Estimates, from a fitted model

ML-estimated fundamental gap [eV]:
Ba2MnS5 1.86
Bi₂I₉Tl₃ 1.79
Nb2Ge2O7 (Fd-3m) 2.42
Ga2Ag2Se3S (C2) 1.99
Ba₂Sb₂Cd₂GeP₂ 0.68
Zr₂TeCl₆ 2.30
K₈GeSe₆ 2.27
LaCrSe₂O 0.95
Bi₄Ge₀.₅₇Si₂.₄₃O₁₂ 4.26
Ca₂MgAs₂ 1.74
Rb2AgBiBr0.88I5.12 1.93
NdAs₁₃S₂ 0.94
Li2MgGe 0.88
Al4BiH56C24Br9 3.26
Ag₁.₂₂₂Ga₄.₃₈₇Al₀.₈Se₇.₅₉₁ 2.22
Be₀.₂₅Zn₂.₇₅N₂ 1.71
CrKF₄ 4.15
Ba₀.₁Sr₀.₉CuAs 1.11
Se₀.₂₅NIO₀.₇₅ 2.02
Sr₂Cd(BO₂)₆ 4.82
KNa₁.₉Li₀.₁AuO₂ 2.28
Al₀.₆₁Ga₀.₃₉P 2.40
Ba₆Ga₂Ge₀.₁Sn₀.₉Se₁₁ 2.00
KLi₂BS₃ 3.89
Se₀.₉₅Te₀.₀₅ 1.71
Ba₁.₇₁₂Yb₀.₁H₂.₆₁₈Br (P-3m1, no. 164) 2.40
GdSnCuS₃ 1.62
Cu1.86Ag0.14ZnSnS4 1.49
Cu₂Sn₀.₁Si₀.₉S₃ 2.14
Na₂Sn₂S₅ (Cmcm, no. 63) 2.17
AsHO₂ 4.79
TlGaHgTe 0.63